These calculated values have been blurred a little, so none is exact.

We consider gallium-site zinc neighboring arsenic-site selenium (Zn_Ga–Se_As) in GaAs, for which the approximate HSE06 hybrid DFT binding energy of the complex (neutral defects, isolated defects minus complex) is about 1.56 eV.
The approximate r2SCAN meta-GGA prediction for the energy difference, bulk interstitial in In0.5Al0.5P minus principal interface site of H as an interstitial at the interface of In0.5Al0.5P on In0.5Ga0.5P(001) (1.55×10¹⁴ per cm²) is 0.09 eV.
We report the approximate r2SCAN meta-GGA ΔE_seg (bulk Si → interface) for Al substituting for Ge or Si at the Si0.5Ge0.5/Si(111) heterointerface (0.65×10¹⁴ per cm²) (remark: the alloy is an ordered stand-in) as -0.27 eV.
Here the hole barrier from GaSb into InAs0.9375Sb0.0625 for a GaSb/InAs0.9375Sb0.0625 heterostructure (substrate: GaSb(001)) is given by approximate HSE06 with spin–orbit coupling as about 0.63 eV.
Our approximate PBE0 estimate of the charge-state transition level (0/−1) referenced to the VBM for a missing silicon atom neighboring silicon-site phosphorus (v_Si–P_Si) in beta-Si3N4 (remark: the host may rearrange around P_Si–v_Si(0); the host may rearrange around P_Si–v_Si(-1); P_Si–v_Si can rearrange into a lower defect) is 1.24 eV.
This section concerns SiO2(100) [P4_12_12] covered by PbZrO3(100), whose hole barrier from PbZrO3 into SiO2 in approximate r2SCAN+rVV10 with HSE06 band edges is 3.91 eV.
Q: What is the approximate r2SCAN meta-GGA highest TS energy among impurity hops for diffusion of the Cd_Zn-v_Zn complex in ZnO (q = -2)? A: 0.6 eV.
The approximate HSE06 hybrid DFT data give the migration barrier for 3D diffusion for migration of the zirconium interstitial in bixbyite Sc2O3 (Ia-3, q = +4) as 2.4 eV.
The approximate r2SCAN+rVV10 with HSE06 band edges data give the electron barrier from BiOCl into SnO for monolayer SnO stacked on monolayer BiOCl as 2.6 eV.
Turning to crystalline W3Mo on amorphous HfO2 (remark: a learned potential made the glass), the approximate r2SCAN meta-GGA unrelaxed W_sep amounts to about 2.13 J/m².
For a system consisting of scandium sitting on aluminum or indium sites where the In0.5Al0.5As layer meets the underlying InP(001) (0.72×10¹⁴ per cm²), the approximate r2SCAN meta-GGA dopant energy at the interface relative to that in bulk In0.5Al0.5As is about -0.2 eV.
For the metastable charge-state transition level (−1/−2) under the CBM for nitrogen-site carbon neighboring nitrogen-site carbon (C_N–C_N) in beta-Si3N4 (P6_3/m), the approximate HSE06 hybrid DFT value is about 3.50 eV.
Method: approximate r2SCAN meta-GGA; property: E(Ga site, 1st atomic layer of GaN) − E(main interface site); structure: Mn in place of Al or Ga at the interface of Al0.25Ga0.75N on GaN(0001) (2.85×10¹⁴ per cm²); value: about -0.03 eV.
In the case of iron sitting on aluminum or gallium sites where the Al0.5Ga0.5As layer meets the underlying GaAs(001) (1.56×10¹⁴ per cm²), the change in the band offsets of Al0.5Ga0.5As relative to GaAs from approximate r2SCAN meta-GGA is about 0.0 eV.
The predicted lowest energy found at a separation of 3.96 Å relative to the nearest-neighbor pair (charge state +3) for F on O's site next to a vacancy of O in alpha-Al2O3 (R-3c), using approximate r2SCAN meta-GGA, is about -0.05 eV.
Applied to C on O's site next to Ti on Hf's site in HfZrO4 (Pc, an ordered alloy) (remark: some electrons of C_O–Ti_Hf(-3) may be the host's own), approximate PBE0 gives the charge-state transition level (−2/−3) referenced to the VBM as about 5.77 eV.
Here the hole barrier from CuInSe2 into NaTmS2 for I-42d CuInSe2(110) on R-3m NaTmS2(10-14) (remark: 4f levels left out) is given by approximate r2SCAN+rVV10 with HSE06 band edges as about 1.2 eV.
For B migration by the interstitial mechanism in TiC (Fm-3m, rock-salt), the migration barrier for 3D diffusion expected from approximate r2SCAN meta-GGA is 1.4 eV.
